Estimated by a model fitted to DFT

lanthanum bismuthide (100) grown on BaNbO3(100) by ML-r²SCAN+rVV10 → ideal work of separation 1.02 J m-2